Surrogate-model predictions

orthorhombic HfTe5(010) deposited on rhombohedral SmSI(0001) by surrogate r2SCAN+rVV10 (remark: this method failed a lab check: work of separation) -> W_sep 0.17 J m⁻²
Fm-3m Rh(110) on Fm-3m CaTe(100) by surrogate r2SCAN+rVV10 (remark: this method failed a lab check: work of separation) -> W_sep 1.74 J m⁻²
Pm-3m TmTl(111) on Pm-3m ZrRu(110) by surrogate r2SCAN+rVV10 -> W_sep 2.8 J m⁻²
Sr(001) on anti-CdI2-type Nb2C(01−12) by surrogate r2SCAN+rVV10 (remark: this method has passed no lab check, and failed one on pairs that react) -> W_sep 1.48 J m⁻²